At the ML-r²SCAN level, Al3ZnCuPd in C2/m, no. 12 shows a shear modulus of 56 GPa.

At the ML-r²SCAN level, Fe7In in Fm-3m, no. 225 shows an E_form of 0.11 eV atom⁻¹.

At the ML-r²SCAN level, Ba2SiGeB4O12 in P-1, no. 2 shows an E_form of -2.77 eV atom⁻¹.

At the ML-r2SCAN+rVV10 level, I4/mmm Sr2TiO4 (001) with a P4_2/mnm MgSb2O6 (001) overlayer (remark: this method failed a lab check) shows a work per unit area to separate the interface into two free surfaces of 1.75 J/m².

According to ML-r2SCAN with hybrid band edges, a film of a-Ge0.6Ta0.4O2.2 on GaN (remark: a learned potential made the glass; this method failed a lab check) has a CBO (Ge0.6Ta0.4O2.2 relative to GaN) of 1.47 eV.

At the ML-r2SCAN+rVV10 with HSE06 band edges level, 1L PtS2/Nb (110) (remark: this method failed a lab check) shows an n-SBH of 1.89 eV.

According to ML-r²SCAN, lithium metasilicate (0 1 0) in P2_12_12_1, no. 19 has an E_vac − E_VBM of 6.15 eV.

At the ML-r2SCAN+rVV10 level, WFe4Ru (2 1 0) in F-43m, no. 216 shows a workfunction of 4.45 eV.

At the ML-r2SCAN+U+rVV10 level, the (100) surface of TlAlO3 in P21/m shows an E_vac − E_VBM of 6.96 eV.

At the ML-HSE06 with spin–orbit coupling level, the InAlAs (In content 50%)–InAs heterointerface grown on InP(110) (remark: this method failed a lab check) shows a conduction band step from In0.5Al0.5As to InAs of -0.61 eV.

According to ML-r²SCAN, amorphous Hf0.45Al0.33Si0.22O1.83 (remark: a learned potential made the glass) has a static relative permittivity εr of 11.5.

At the ML-r2SCAN+rVV10 level, Pd(001) on RuO2(101) (rutile structure) (remark: this method failed a lab check) shows a reversible work per unit area to separate the interface into two free surfaces of 2.20 J/m².